Estimates, from a fitted model

For each compound: ML-estimated energy of formation [eV/atom]; ML-estimated volume per atom [Å³]
tetragonal La<sub>2</sub>Au<sub>2</sub>Sc (P4/mbm, no. 127) = -0.70, 26
Na<sub>2</sub>TiO<sub>3</sub> = -2.68, 13.0
CsVSb<sub>2</sub>O<sub>8</sub> = -1.92, 15.9
LuO<sub>3</sub>Ti = -3.54, 11.4
Hf<sub>2</sub>B<sub>3</sub> = -1.02, 11.0
ZnSb<sub>2</sub>Cl<sub>12</sub> = -0.94, 29
PH<sub>5</sub> = 0.05, 12.4
tetragonal Mg<sub>3</sub>Si<sub>2</sub> (P4<sub>2</sub>/mnm, no. 136) = -0.19, 20
Rb<sub>3</sub>Mg<sub>3</sub>AsP<sub>2</sub> = -0.80, 28
Fe(AsO3)2 = -1.52, 10.1
LiAlH<sub>2</sub>CO<sub>5</sub> = -2.07, 9.3
BaCrS<sub>4</sub> = -1.20, 25
KGa7 = -0.13, 22
Nd<sub>2</sub>O<sub>2</sub>Se<sub>2</sub> = -2.76, 20
RbPrCl<sub>4</sub> = -2.59, 29
orthorhombic SrZnS<sub>2</sub> (Pnma, no. 62) = -1.69, 23
Gd<sub>3</sub>Pt<sub>4</sub> = -1.14, 21
YNi<sub>2</sub>S = -1.00, 15.6
La2O2Ti2 (C2/m) = -2.11, 18.4
MgGa<sub>2</sub>H<sub>8</sub> = 0.00, 13.7
CeInNi<sub>4</sub> = -0.41, 14.9
HfAl<sub>2.59</sub>Zn<sub>0.41</sub> = -0.42, 17.0
Sr6Sn3I4Br4 = -1.70, 37
Ba2B2NiO6 = -2.75, 12.8
Re<sub>0.26</sub>Os<sub>0.74</sub> = -0.11, 14.1
MoSi<sub>3</sub> = -0.35, 13.7
AuBr4Cs = -0.88, 36
BaAl2S4 = -1.81, 25
Ir3Re (P63/mmc) = -0.19, 14.1
Pt2TiAl = -0.91, 15.0
Ag<sub>8</sub>HfSe<sub>6</sub> = -0.39, 22
MnGeO4 = -1.85, 10.0